Approximate values from a learned model for materials that may not exist (not first-principles results):

* amorphous Co$_{0.44}$H$_{0.32}$W$_{0.24}$ (density 2.430 g/cm³): ML-r2SCAN+rVV10 (remark: a learned potential made the glass) mean bond length ⟨d⟩ 2.138 Å
* ScHfP (I4/mmm): ML-r²SCAN solar absorptance of an opaque sample 47.3 %
* ScMnRu4Si2 (P-1): ML-r²SCAN mean atomic volume 13.8 Å3/atom
* Sc$_{3}$HfEr$_{4}$ (Pmn2$_{1}$), neutral Sc vacancy defect (VSc), under scandium-rich conditions: ML-r²SCAN formation energy without structural relaxation 2.12 eV